# Machine-learning estimates for possibly hypothetical materials (not first-principles results)

amorphous Ga69Al31 oxynitride with 33% N was studied in an ML model of a learned potential, where its density equals 3.99 g/cm³.
Within ML-r2SCAN+rVV10, amorphous Si49In37Zn14 oxide (remark: a learned potential made the glass) is found to have a density of 4.36 g/cm³.
Within ML-DD-RSH-CAM, Li on N's site in K2Pt(H2O2)(CN)4 (C2/c) (remark: further charges may be stable) is found to have a transition level above valence band (0/-1) of 3.37 eV.
A (12-38)-oriented surface of CsSbO2 (R-3m) was studied in ML-r2SCAN+rVV10, where its surface energy equals 0.22 J/m².
DyLuCu2O4 (P2/m) was studied in ML-r2SCAN, where its shear modulus equals 39.2 GPa.
Within ML-r2SCAN with HSE06 band edges, Mo_Ta in Ta2O5 (C2/c) (in the growth that favours it most) (remark: further charges may be stable) is found to have a formation energy with Fermi level in mid gap of -0.04 eV.
Within ML-r2SCAN with HSE06 band edges, Va_Nb in AlNbO4 (C2/m) (remark: further charges may be stable) is found to have a transition level above valence band (0/-1) of 2.07 eV.
amorphous MgO-doped TeO2 (23 mol% MgO) was studied in ML-r2SCAN (remark: a learned potential made the glass), where its predicted gap with tail states equals 2.41 eV.
Within ML-r2SCAN, Y2C on GaP(001) is found to have an interface energy of -1.57 J/m².
crystalline TaNbC2 on amorphous HfO2 was studied in ML-r2SCAN (remark: a learned potential made the glass; this method failed a lab check), where its effective work function equals 4.00 eV.
The (010) surface of K2LiScP2 (Ibam) was studied in ML-r2SCAN+rVV10, where its ionization potential equals 2.02 eV.
Zn(NO3)2 (R-3) was studied in ML-r2SCAN, where its hole mass equals 4.1 m_e.
Within ML-r2SCAN+rVV10, monolayer antimonene on Fe(110) is found to have a unrelaxed work of separation of 1.65 J/m².
Cd_Ga in CdGaAsSe (R3m) was studied in ML-r2SCAN+rVV10 with HSE06 band edges (remark: further charges may be stable), where its transition level above valence band (0/-1) equals 0.03 eV.
the interface between Nb3Ba and a-HfO2 was studied in ML-r2SCAN (remark: a learned potential made the glass), where its unrelaxed work of separation equals 2.20 J/m².
Va_S in CsAlGeS4 (I-4) (in the growth that favours it most) was studied in ML-r2SCAN with HSE06 band edges (remark: further charges may be stable), where its formation energy with Fermi level in mid gap equals 1.42 eV.
Within ML-r2SCAN, As4S5 (P21/m) (at 300 K) is found to have an isotopically pure lattice thermal conductivity of 1.52 W/(m K).
PdP2 (C2/c) was studied in ML-GW (G₀W₀@r2SCAN), where its predicted band gap equals 0.81 eV.
a NaTaO3/LaAl0.5In0.5O3 heterostructure (substrate: NdScO3(001)) was studied in an ML model of a dielectric-dependent hybrid + spin-orbit coupling (remark: this method failed a lab check), where its electron barrier from the first layer into the second equals 2.17 eV.
cubic NdZn(110) deposited on orthorhombic CdP2(010) was studied in ML-r2SCAN+rVV10 with HSE06 band edges (remark: this method failed a lab check; 4f levels left out), where its electron barrier equals 0.90 eV.
Within ML-r2SCAN, Ca2Rh3Ga9 (Cmcm) is found to have a formation energy of -0.66 eV per atom.
Within ML-r2SCAN, a (110)-oriented surface of Y2MgPd2 (P4/mbm) is found to have a work function of 3.46 eV.
Sr3Sb4O (P2_1/c) was studied in ML-r2SCAN+rVV10, where its hole mass equals 0.62 m_e.
cubic Pt(100) deposited on tetragonal CuGaSe2(110) was studied in ML-r2SCAN+rVV10 with HSE06 band edges (remark: this method failed a lab check), where its electron barrier equals 0.40 eV.
Within ML-r2SCAN+U+rVV10, Au3Tl3GeCl8 (R-3m) is found to have a predicted band gap of 2.22 eV.
amorphous Si78Ta22 oxynitride with 28% N was studied in an ML model of a learned potential, where its density equals 3.73 g/cm³.
ML WSi2N4 on a NbS2 electrode was studied in ML-r2SCAN+rVV10, where its unrelaxed work of separation equals 0.33 J/m².
tetragonal FePt(001) grown on hexagonal Cr2AlC(10-10) was studied in ML-r2SCAN+rVV10 (remark: this method failed a lab check), where its work of separation equals 3.29 J/m².
Ba3Ni2O5 (P4/mmm) was studied in ML-r2SCAN+U and HSE06, where its static dielectric constant equals 16.5.
Y2RhIn3 (Pmm2) was studied in ML-r2SCAN, where its plasma frequency equals 4.03 eV.
monolayer α-In2Se3 (tetrahedral In down) on Co(0001) was studied in ML-r2SCAN+rVV10 with HSE06 band edges (remark: this method failed a lab check), where its electron barrier equals 0.14 eV.
a-HfO2-Ta2O5-Al2O3 (18.1 mol% Ta2O5 and 11 mol% Al2O3, balance HfO2) was studied in ML-r2SCAN+rVV10 (remark: a learned potential made the glass), where its density equals 8.21 g/cm³.